Estimates, from a fitted model

# ML-estimated energy gap [electronvolts]
PbBi2As2O10 is 2.81
TiCuSe2 is 0.56
V3.9P0.1Ag2O11 is 2.06
Ba1 Rb2 Se4 Si1 is 3.19
RbPbBrCl4 is 2.61
Cl1 O1 P1 is 4.92
In0.3Ga0.5As0.5P0.7 is 1.18
Mn2Si0.96Ge0.04O4 is 5.10